compound & symmetry & functional & remark & result \\
\hline
Nb$_{2}$CS$_{2}$–single-layer h-BN interface & - & ML-r2SCAN+rVV10 with HSE06 band edges & this method failed a lab check & electron barrier 3.98 eV \\
ZnSe/Ga$_{0.125}$Al$_{0.875}$As interface (substrate: GaAs(001)) & - & ML-HSE06 + spin-orbit coupling & this method failed a lab check & hole barrier from the first layer into the second -0.51 eV \\
Zr2C2TeS & P4mm & ML-r2SCAN & - & bulk modulus 56 GPa \\
rhombohedral PtIrTe$_{3}$ & R-3m, No. 166 & ML-r2SCAN+rVV10 & - & shear modulus 27.8 GPa \\